Estimates, from a fitted model

# ML-estimated ionisation potential [electron-volts]; ML-estimated linear thermal expansion coefficient [10⁻⁶/K]; ML-estimated shear modulus [GPa]; ML-estimated volume per atom [Å³]
Rb₃Co₂Hg₂I₁₃: 6.1 31.2 5.1 41
NiCSN [R3m]: 6.5 14.9 24 14.6
C₂Cl₂H₃N₃OSr: 7.8 24.5 12 13.4
AlC2H6Br3Se: 6.4 29.2 4.6 17.3
BaZnSeF: 4.8 18.2 27 22
Cu₁.₅Li₀.₅SnS₃: 5.5 10.7 25 20
Y₂Cd₂Se₅: 6.1 9.0 19 27
RbBr0.3I0.7: 6.6 41.1 5.5 46